Output of a DFT surrogate for known or invented materials (not simulated directly).

| Formula | Theory | Unrelaxed work of separation [J/m²] |
|---|---|---|
| Ni (111)/single-layer MoSe2 contact | ML-r2SCAN+rVV10 | 1.2 |
| monolayer HfSe2 on 1T-TaS2 | ML-r2SCAN+rVV10 | 0.3 |
| Ga (010)/single-layer GeSe contact | ML-r2SCAN+rVV10 | 1.2 |
| CoSi2 (111)/single-layer PdS2 contact | ML-r2SCAN+rVV10 | 1.1 |